(0001) GaOF surface (space group R3̄m)
functional: ML-DFT-r2SCAN
VBM depth below vacuum: 9.06 eV

(0001) SbAsO₃ surface (space group R3̄)
functional: ML-r2SCAN+rVV10
VBM depth below vacuum: 5.66 eV

VO(AsO₄) (vanadyl arsenate) (space group Pnma), (0 1 0) facet
functional: ML-r2SCAN+rVV10
VBM depth below vacuum: 8.28 eV

(0 0 1) Na₅Pd₆O₁₂ surface (space group P1̄)
functional: ML-r2SCAN+U+rVV10
VBM depth below vacuum: 3.10 eV

(1 1 0) Rb₃NbTe₂Se₂ surface (space group Fmm2)
functional: ML-r2SCAN+rVV10
VBM depth below vacuum: 4.55 eV

Ba3ScN3 (space group C2/m), (010) surface
functional: ML-DFT-r2SCAN
VBM depth below vacuum: 1.85 eV

RbKTe (space group P4/nmm), (001) surface
functional: ML-r2SCAN+rVV10
VBM depth below vacuum: 3.46 eV

(1 1 2) Li₄Sr₃Ti₂N₆ surface (space group C2/m)
functional: ML-DFT-r2SCAN
VBM depth below vacuum: 2.64 eV

NaSrCdAlS4 (space group P32), (10-12) surface
functional: ML-r2SCAN+rVV10
VBM depth below vacuum: 5.09 eV

TlLiO2 (space group Pmmn), (103) surface
functional: ML-r2SCAN+rVV10
VBM depth below vacuum: 5.86 eV

(101̄0) CaCdPF surface (space group P6₃mc)
functional: ML-DFT-r2SCAN
VBM depth below vacuum: 4.07 eV

(1 0 0) Zn₄HfN₄ surface (space group C2/m)
functional: ML-DFT-r2SCAN
VBM depth below vacuum: 4.47 eV

(1 1 0) TlSbO₂ surface (space group C2/c)
functional: ML-DFT-r2SCAN
VBM depth below vacuum: 4.82 eV

(0 1 0) Sr₂CaMg₄Be₂N₆ surface (space group Cm)
functional: ML-DFT-r2SCAN
VBM depth below vacuum: 3.37 eV

(0 0 1) AlSCl surface (space group P4/nmm)
functional: ML-DFT-r2SCAN
VBM depth below vacuum: 7.38 eV

(1 1 3̄) Na₃As₂Te₄ surface (space group P2₁/c)
functional: ML-DFT-r2SCAN
VBM depth below vacuum: 4.76 eV

(0 1 0) Sr₃SiI₂ surface (space group Fddd)
functional: ML-r2SCAN+rVV10
VBM depth below vacuum: 2.90 eV

LiInS₂ (lithium thioindate) (space group I4̄2d), (1 0 2) facet
functional: ML-r2SCAN+rVV10
VBM depth below vacuum: 6.21 eV

(0 0 1) MgRuO₄ surface (space group P1̄)
functional: ML-DFT-r2SCAN
VBM depth below vacuum: 6.34 eV

(1 1 2̄) Ac₄Zr₄P₂H₂O₁₃ surface (space group C2)
functional: ML-r2SCAN+U
VBM depth below vacuum: 3.82 eV

Na₂Te₂O₅ (sodium ditellurite) (space group P2₁/m), (0 0 1) facet
functional: ML-DFT-r2SCAN
VBM depth below vacuum: 5.54 eV

(0 0 1) InCo₂SO₇ surface (space group Cmcm)
functional: ML-DFT-r2SCAN
VBM depth below vacuum: 5.81 eV

(1 1 0) InWN₃ surface (space group C2/c)
functional: ML-DFT-r2SCAN
VBM depth below vacuum: 5.95 eV

KSbCl4 (space group P2/c), (100) surface
functional: ML-r2SCAN+rVV10
VBM depth below vacuum: 6.86 eV